Estimates for ideal, clean interfaces

{"formula": "P4/mmm TiAl(001) on I4/mcm Cr5B3(112)", "xc": "ML-estimated r2SCAN+rVV10", "interfacial work of separation [J/m^2]": 5.4}
{"formula": "Pm-3m NbRh3(100) on P63/mmc BN(0001)", "xc": "ML-estimated r2SCAN+rVV10", "remark": "this method failed a lab check: work of separation", "interfacial work of separation [J/m^2]": 0.8}
{"formula": "Cmcm ScSi(010) on Im-3m Cr(100)", "xc": "ML-estimated r2SCAN+rVV10", "interfacial work of separation [J/m^2]": 2.3}
{"formula": "Fm-3m Ag(110) on Pm-3m Ti3AlN(100)", "xc": "ML-estimated r2SCAN+rVV10", "interfacial work of separation [J/m^2]": 2.4}
{"formula": "P63/mmc Tm(10-11) on Pm-3m FeCo(110)", "xc": "ML-estimated r2SCAN+rVV10", "interfacial work of separation [J/m^2]": 3.6}
{"formula": "P63/mmc Pt2B(0001) on Fm-3m Co(100)", "xc": "ML-estimated r2SCAN+rVV10", "interfacial work of separation [J/m^2]": 4.1}
{"formula": "Fm-3m ThSe(100) on Fdd2 Ba3P4(100)", "xc": "ML-estimated r2SCAN+rVV10", "remark": "this method failed a lab check: work of separation", "interfacial work of separation [J/m^2]": 1}
{"formula": "I4/mmm TiH2(101) on Fdd2 Y3Ge5(011)", "xc": "ML-estimated r2SCAN+rVV10", "interfacial work of separation [J/m^2]": 1.6}
{"formula": "I4/mmm TiH2(112) on Fm-3m K2O(110)", "xc": "ML-estimated r2SCAN+rVV10", "remark": "this method failed a lab check: work of separation", "interfacial work of separation [J/m^2]": 2.1}
{"formula": "Ag(001) on Y2Si2O7(111) (thortveitite structure)", "xc": "ML-estimated r2SCAN+rVV10", "remark": "this method failed a lab check: a work of adhesion's change between two substrates", "interfacial work of separation [J/m^2]": 0.7}
{"formula": "P63/mmc Ho(10-10) on P63/mmc Nb4AlC3(0001)", "xc": "ML-estimated r2SCAN+rVV10", "interfacial work of separation [J/m^2]": 3.5}
{"formula": "R-3c LaCuO3(01-12) on Pa-3 PtP2(110)", "xc": "ML-estimated r2SCAN+rVV10", "remark": "this method failed a lab check: work of separation", "interfacial work of separation [J/m^2]": 3.4}
{"formula": "Fd-3m LaRh2(100) on Pm-3m KMgF3(100)", "xc": "ML-estimated r2SCAN+rVV10", "remark": "this method failed a lab check: work of separation", "interfacial work of separation [J/m^2]": 0.9}
{"formula": "I4/mcm Zr2Ni(110) on P63/mmc Ti3AlC2(0001)", "xc": "ML-estimated r2SCAN+rVV10", "interfacial work of separation [J/m^2]": 3.8}
{"formula": "P4132 Nb3Al2C(100) on P-3m1 PtTe2(0001)", "xc": "ML-estimated r2SCAN+rVV10", "interfacial work of separation [J/m^2]": 1.5}
{"formula": "Rh(111) in contact with Ti-terminated Ti5Si3(0001)", "xc": "ML-estimated r2SCAN+rVV10", "remark": "this method has passed no lab check, and failed one on pairs that react", "interfacial work of separation [J/m^2]": 5.3}
{"formula": "Cmcm NiB(110) on I4/mmm In(101)", "xc": "ML-estimated r2SCAN+rVV10", "interfacial work of separation [J/m^2]": 2.4}
{"formula": "P6/mmm LaCu2(10-10) on Im-3m K(111)", "xc": "ML-estimated r2SCAN+rVV10", "interfacial work of separation [J/m^2]": 1}
{"formula": "Fm-3m HfC(100) on Pna21 CdP2(010)", "xc": "ML-estimated r2SCAN+rVV10", "remark": "this method failed a lab check: work of separation", "interfacial work of separation [J/m^2]": 0.7}
{"formula": "CoAl(110) in contact with polar orthorhombic hafnia-structured ZrO2(100)", "xc": "ML-estimated r2SCAN+rVV10", "remark": "this method failed a lab check: a work of adhesion's change between two substrates", "interfacial work of separation [J/m^2]": 1.5}
{"formula": "Pm-3n Nb3Ge(111) on P3121 IrGe4(0001)", "xc": "ML-estimated r2SCAN+rVV10", "interfacial work of separation [J/m^2]": 3.8}
{"formula": "P-3m1 CaMg2Bi2(0001) on Pnma Sr2Ge(010)", "xc": "ML-estimated r2SCAN+rVV10", "interfacial work of separation [J/m^2]": 1.1}
{"formula": "R-3m Ti5Al2C3(0001) on I-42d MgSiAs2(110)", "xc": "ML-estimated r2SCAN+rVV10", "remark": "this method failed a lab check: work of separation", "interfacial work of separation [J/m^2]": 3}
{"formula": "Pm-3m Ti3AlC(100) on Pna21 ZnCl2(100)", "xc": "ML-estimated r2SCAN+rVV10", "remark": "this method failed a lab check: work of separation", "interfacial work of separation [J/m^2]": 1.2}
{"formula": "P63mc BeO(10-10) on R-3m TlBiS2(10-14)", "xc": "ML-estimated r2SCAN+rVV10", "interfacial work of separation [J/m^2]": 0.8}
{"formula": "Au(111) in contact with NbB(111)", "xc": "ML-estimated r2SCAN+rVV10", "remark": "this method has passed no lab check, and failed one on pairs that react", "interfacial work of separation [J/m^2]": 2.9}
{"formula": "I-42d CuAlSe2(110) on I41/a SrMoO4(112)", "xc": "ML-estimated r2SCAN+rVV10", "interfacial work of separation [J/m^2]": 0.6}
{"formula": "Pm-3m TiIr3(100) on I-4 ZnIn2Te4(100)", "xc": "ML-estimated r2SCAN+rVV10", "remark": "this method failed a lab check: work of separation", "interfacial work of separation [J/m^2]": 2.4}
{"formula": "P63/mmc PdTe(10-11) on Fm-3m Na2S(111)", "xc": "ML-estimated r2SCAN+rVV10", "remark": "this method failed a lab check: work of separation", "interfacial work of separation [J/m^2]": 0.5}
{"formula": "P63/mmc Be(10-11) on I4/mmm La2O2Te(102)", "xc": "ML-estimated r2SCAN+rVV10", "remark": "this method failed a lab check: work of separation", "interfacial work of separation [J/m^2]": 0.7}
{"formula": "P63/mmc Ta4AlC3(0001) on Cmm2 V2MoO8(010)", "xc": "ML-estimated r2SCAN+rVV10", "remark": "this method failed a lab check: work of separation", "interfacial work of separation [J/m^2]": 3.9}
{"formula": "Fm-3m Co2FeSi(111) on Pm-3m TmTl(111)", "xc": "ML-estimated r2SCAN+rVV10", "interfacial work of separation [J/m^2]": 3.2}